Please note that all values here are machine-learned estimates of the indicated method's results, not actual calculations or measurements. Some random noise has been added.

For As at a site normally held by Si at the interface of Si(111) with an overlayer of BeAu (remark: an idealized interface), we find the estimated r2SCAN best-site segregation energy to be -0.42 eV.
The value we adopt for the estimated HSE06 association energy (energy released on pairing, with all species neutral) of one O atom in an interstitial position directly beside S on a host lattice site in Si (Fd-3m) is 0.6 eV.
Result for an overlayer of Ag(111) on Ru-ended caesium chloride-type RuSi(111) with a sheet density of 3.4e14 C atoms per cm² at the buried interface (remark: this method has passed no lab check, and failed one on pairs that react), estimated r2SCAN+rVV10 level, relaxed interfacial work of separation: 2.14 J/m2.
Q: What is the estimated HSE06 defect-defect binding energy for a defect pair in bulk 2H-MoS2 with Mo at an interstitial site next to Ge substituting for Mo (remark: all defects neutral)? A: 2.69 eV.
Modelling substitutional Hf on the Si site paired with the Cl-on-O substitution at nearest-neighbour distance in zircon, ZrSiO4 with estimated HSE06, one finds that the pair binding energy (neutral charge states, negative if unbound) is about 1.80 eV.
For substitutional Be and Fe at a site normally held by Si on neighbouring sites in silicon, the neutral-pair binding energy (positive when the pair is more stable than its separate neutral parts) expected from estimated HSE06 is 0.57 eV.
Checked the estimated r2SCAN+rVV10 interfacial work of separation (both surfaces relaxed, impurity retained by the one that binds it more strongly) for Cr(110) deposited over Cl at a coverage of 1/4 ML on bixbyite-type Y2O3(110) (remark: this method failed a lab check: a work of adhesion's change between two substrates) and got 0.9 J/m2.
The estimated HSE06 prediction for the interstitial trapping energy of a vacancy decorated with four Te on adjacent substitutional sites in silicon after capturing Li at an interstitial site (remark: all defects neutral) is 0.10 eV.
The interfacial work of separation (both surfaces relaxed, impurity retained by the one that binds it more strongly) that estimated r2SCAN+rVV10 assigns to anti-anatase-type Mo2N(100) covered first with a sheet density of 1.2e15 P atoms per cm² and then with Sn(100) (remark: this method has passed no lab check, and failed one on pairs that react) is 0.8 J/m².
